Q: What does ML-r²SCAN+rVV10 give for Cu2NiPS4 in I-4?
A: The phonon cutoff frequency is 517 cm-1.

Q: What does ML-r2SCAN give for LiCsF4 in No. 14?
A: The vibrational contribution to the free energy at 50 K is 41 meV atom⁻¹.

Q: What does ML-r²SCAN+rVV10 give for Sr2Eu3Au5 in I4/m?
A: The λ_dip (reflectance) is 445 nm.

Q: What does ML-r2SCAN give for Zn2Si5N8 in No. 9?
A: The frequency ω of the strongest infrared-active mode is 831 cm-1.

Q: What does ML-r2SCAN give for Sc2AuCo in No. 123?
A: The E-modulus is 137 GPa.

Task: estimate the ML-r²SCAN+rVV10 result for RbFeSeTe in No. 12.
Answer: estimated smallest valence-to-conduction band separation at the same k-point 0.9 eV

Q: What does ML-r²SCAN+rVV10 shifted to the HSE06 gap give for K2ICl in No. 166?
A: The direct absorption edge (α = 10 μm⁻¹) is 6.0 eV.

Q: What does ML-HSE06 give for AgScCr4Se8 in No. 216?
A: The electronic polarizability αe is 55 Å³ per formula unit.

Q: What does ML-r2SCAN give for Cr2Fe3Mo11Ir2W4 in C2?
A: The density of states at the Fermi level with spin-orbit coupling is 0.60 per eV per atom.

Task: estimate the ML-r2SCAN result for Ta6Ti3Hg2 in No. 166.
Answer: lowest bare plasma energy over all polarisations 2.4 eV

Task: estimate the ML-r²SCAN+rVV10 shifted to the HSE06 gap result for K2LiGaBi2 in No. 2.
Answer: direct absorption edge (α = 1 μm⁻¹) 0.8 eV

Task: estimate the ML-r2SCAN result for PdSnSe in No. 198.
Answer: maximum energy harvesting figure of merit 0.1 GPa

Q: What does ML-r2SCAN give for Hf3Ni2Ag2Si4 in No. 147?
A: The ε″ (interband, 0.5 eV) is 43.

Q: What does ML-r2SCAN give for PtCr2Ni9 in No. 123?
A: The magnetization M is 0.52 μ_B/atom.

Task: estimate the ML-r2SCAN result for Th2Ta7 in No. 166.
Answer: atomization energy per atom 7.3 eV per atom

Task: estimate the ML-r2SCAN result for WReC2 in No. 166.
Answer: vt 4.0 km/s

Q: What does ML-r²SCAN+U give for Ca3FeAlTi2SiO12 in I-42d?
A: The VB1–VB2 splitting in the spin channel of the VBM is 0.00 eV.

Q: What does ML-r2SCAN give for CaRh4In2Ga in No. 166 (remark: probably metallic, and in good metals electrons carry most of the heat)?
A: The minimum phonon thermal conductivity is 0.9 W/m·K.

Q: What does ML-r2SCAN give for ScCeO2S in P3m1?
A: The mass per unit volume is 5.1 g/cm3.

Task: estimate the ML-r2SCAN result for LaPd4Ga6 in No. 187.
Answer: negative of the ratio of the real to the imaginary part of the permittivity at 633 nm 0.7

Q: What does ML-r²SCAN+rVV10 give for Er7RhBr12 in No. 148?
A: The minimum phonon thermal conductivity is 0.33 W/m·K.

Task: estimate the ML-r2SCAN result for Y2Ta2ZnSi in P4mm.
Answer: ε″ (interband, 1.5 eV) 22

Q: What does ML-r2SCAN give for La3C5ON9 in No. 57?
A: The hole effective mass along [001] is 1.7 m₀.

Task: estimate the ML-r2SCAN result for CuBe5 in No. 59.
Answer: mass per unit volume 3.5 g/cm3

Q: What does ML-r²SCAN+rVV10 give for GdCrTeIrCl7 in P1?
A: The atomization energy per atom is 3.9 eV per atom.

Q: What does ML-r²SCANh give for Sr16ZrTi7O32 in No. 123?
A: The magnetization M is 0.00 μ_B/atom.

Task: estimate the ML-r²SCAN+rVV10 result for Ag2MgSnS4 in No. 82 (at T = 300 K).
Answer: frequency ω at which the normalized cumulative κL reaches 50% 28 cm-1

Task: estimate the ML-r2SCAN result for Si9O4N6 in No. 8.
Answer: C66 85 GPa

Q: What does ML-r2SCAN give for Ti3As2Ir3Pd12Pt2 in No. 1?
A: The product of bulk resistivity and mean free path (ρ0λ) along the optimal axis is 17 ×10⁻¹⁶ Ω m².

Task: estimate the ML-r²SCAN+rVV10 result for P19O in No. 2.
Answer: magnetization M 0.00 μ_B/atom

Task: estimate the ML-r2SCAN result for Fe2Ni9Sn in P3m1.
Answer: ρ0λ product 13 ×10⁻¹⁶ Ω m²

Task: estimate the ML-r2SCAN result for Pd3Po in Pm-3m.
Answer: imaginary permittivity ε″ at 633 nm 32